crystal & space group & functional & predicted band gap [eV] \\
\hline
AgCuN$_2$Sr$_4$ & Amm2 & ML-DFT (r2SCAN) & 0.00 \\